Estimates, from a fitted model

# ML-estimated band gap energy [eV]; ML-estimated Debye temperature Θ_D [K]; ML-estimated enthalpy of formation [eV/atom]; ML-estimated mean atomic volume [Å³]
Pb0.77Sr0.23S: 1.3, 210, -0.94, 26.4
Cd0.986Bi0.0078Sb0.2512Se0.755: 1.0, 180, -0.52, 29.2
Tb3Fe0.1Al1.6S1.75Se5.25 (P63): 1.8, 250, -1.79, 23.9
K0.9Rb0.1SnAgO3: 2.7, 290, -1.46, 16.65
Ga4CaSe7: 2.8, 230, -1.02, 25.0
Bi2Te2.7O0.3: 0.23, 160, -0.23, 32.0
K0.11MnH0.15O1.886S0.164: 2.0, 430, -1.93, 11.51
NaLaFe2O5: 2.1, 460, -2.37, 12.10
ZnTeS3 (No. 62): 1.9, 240, -0.34, 23.5
In0.04Ga0.04Sn0.95Te0.8P0.2 (No. 225): 0.38, 180, -0.26, 29.8
Zn0.25Ni0.75PS3: 1.7, 250, -0.49, 19.20
Li0.2Rb0.8TaO3: 3.8, 430, -2.90, 13.65
GaAs0.73Sb0.27: 0.9, 320, -0.34, 24.1
K3Zr4Na2F23: 8.4, 300, -3.74, 14.96
Pb3FeNb2O9: 1.8, 320, -2.07, 13.40
Bi(BS2)3: 2.2, 230, -0.45, 20.4
ScLi(PSe3)2: 1.8, 190, -0.83, 24.1
Ti0.3Zr0.7Se2: 0.42, 220, -1.40, 23.9
Rb2TeI0.18Br5.82: 2.0, 130, -1.14, 35.2
Mg3Sb0.23Bi1.77: 0.14, 180, -0.35, 27.6
Cu0.2Li0.8FeO2: 1.9, 560, -1.84, 9.57
Mo0.95Fe0.05S2: 1.8, 320, -0.95, 17.57
Li2Au(IO3)5: 2.7, 230, -0.60, 14.50
As6CeNaY2 (P21/c): 0.46, 260, -1.08, 22.8